These calculated values have been blurred a little, so none is exact

Within approximate HSE, an Al–Sn defect pair (AlHf–SnHf) in m-HfO2 is found to have a trap level Et − Ev (1-/3-) of 4.26 eV.